Surrogate-model predictions

Compound & Theory & Remark & Result \\
\hline
Sr(111) on OsO2(101) (rutile structure) & ML-r²SCAN+rVV10 & this method has passed no lab check, and failed one on pairs that react & work of interfacial separation per unit area 2.64 J/m^2 \\
fcc Au(111)/cubic CsF(100) & ML-r²SCAN+rVV10 & this method failed a lab check: work of separation & interface separation energy 0.35 J/m^2 \\
trigonal Ta$_{2}$C(01$\bar{1}$1)/tetragonal WSi$_{2}$(101) & ML-r²SCAN+rVV10 & - & interface separation energy 3.66 J/m^2 \\
bcc Li(110)/cubic KTaO$_{3}$(110) & ML-r²SCAN+rVV10 & this method failed a lab check: work of separation & interface separation energy 1.56 J/m^2 \\
orthorhombic V$_{3}$B$_{4}$(110)/cubic HfC(100) & ML-r²SCAN+rVV10 & - & interface separation energy 3.2 J/m^2 \\
R-3m NaTlO2(10-14) on P-31m CdAs2O6(10-10) & ML-r²SCAN+rVV10 & - & interface separation energy 1.03 J/m^2 \\
orthorhombic CoB(001)/trigonal Ti$_{6}$O(0001) & ML-r²SCAN+rVV10 & - & interface separation energy 6.4 J/m^2 \\
cubic CsPbF$_{3}$(100)/cubic Si(111) & ML-r²SCAN+rVV10 & - & interface separation energy 1.15 J/m^2 \\
delafossite PtCoO$_{2}$(01$\bar{1}$2)/orthorhombic NiGe(001) & ML-r²SCAN+rVV10 & - & interface separation energy 2.01 J/m^2 \\
F-43m CdS(111)A on P63/mmc LaSeF(0001) & ML-r²SCAN+rVV10 & - & interface separation energy 0.96 J/m^2 \\
L12 VIr$_{3}$(110)/cubic SrPd$_{2}$(110) & ML-r²SCAN+rVV10 & - & interface separation energy 3.96 J/m^2 \\
I-42d CuBS2(103) on F-43m BeS(110) & ML-r²SCAN+rVV10 & - & interface separation energy 0.52 J/m^2 \\